The following values are all machine-learning estimates of the named functional's results, rather than calculations or measurements. Some random noise has been added.

Entry for the Ag(111)/YB6(111) (calcium hexaboride structure) stack with P at an areal density of 11.5 nm^-2 between the layers (remark: this method has passed no lab check, and failed one on pairs that react): ML-r2SCAN+rVV10 interfacial work of separation = about 0.9 J/m2.
We report the ML-HSE06 binding energy (neutral pair relative to its separate neutral parts, positive if bound) for interstitial Pd adjacent to the Cr interstitial in GaP as 1.1 eV.
For the pair binding energy (energy of the isolated neutral defects minus that of the neutral pair) for one Mn atom in an interstitial position next to an extra Cl atom between lattice sites in SnO (P4/nmm), the ML-HSE06 value is 0.0 eV.
Checked the ML-HSE06 pairing energy (isolated neutral defects minus neutral pair, positive if bound) for substitutional H on the Si site and one Ni atom in an interstitial position on neighbouring sites in Si and got 3.0 eV.
For zinc-blende CdTe with the Pd interstitial sitting right next to the O_i defect, ML-HSE06 gives the complex binding energy (sum of the two neutral formation energies minus that of the neutral pair) as 1.1 eV.
Note that the ML-r2SCAN segregation energy (final minus initial energy as the dopant leaves the semiconductor interior for the best interface site) for B at a site normally held by Si at an interface site in the amorphous Al0.6Si0.4O1.7/Si(001) stack (remark: an idealized interface; a learned potential made the glass) is about -0.39 eV.
In ML-HSE06, the binding energy (separated minus paired, all defects neutral) associated with a complex of substitutional N on the O site and one B atom in an interstitial position at nearest-neighbour separation in CeO2 (Fm-3m) is about 2.5 eV.
